Machine-learning estimates for materials that may not exist (not simulated directly)

Q: What does ML-r²SCAN+rVV10 give for triclinic CsTlSiS3 [P-1]?
A: The electron effective mass is 1.15 m_e.

Q: What does ML-r2SCAN meta-GGA give for the (110) facet of cubic Sr4Bi3 [I-43d]?
A: The specific surface energy is 0.55 J/m2.

Q: What does ML-r2SCAN meta-GGA give for the CoZn13/InAlAs2(110) interface?
A: The interface energy per unit area is 0.72 J/m2.

Q: What does ML-r²SCAN+rVV10 give for monoclinic Y6SiTe3S2 [C2/m]?
A: The plasma frequency ω_p is 3.33 eV.

Task: estimate the ML-r2SCAN meta-GGA result for a RuLa/SiO2 gate stack (remark: a learned potential made the glass; this method failed a lab check).
Answer: effective work function 3.02 eV

Task: estimate the ML-r2SCAN meta-GGA result for the (111) facet of triclinic MgLaAsO5 [P1].
Answer: specific surface energy 0.92 J/m2

Q: What does ML-r2SCAN meta-GGA give for Sn/Ti site exchange in hexagonal Ti2SnC [P6_3/mmc] (charge: 0)?
A: The defect formation energy E_form of a closely spaced antisite pair is 5.00 eV.

Task: estimate the ML-r2SCAN meta-GGA result for the (010) facet of monoclinic Li3Ba2NbN4 [C2/c] (from the bulk band edges).
Answer: E_vac − E_VBM 2.26 eV